Machine-learning estimates, not calculations

ML-r2SCAN+rVV10 gives cubic LaMg (110) on a cubic Laves phase ZrW2 (110) substrate a W_sep of 3.23 J m-2.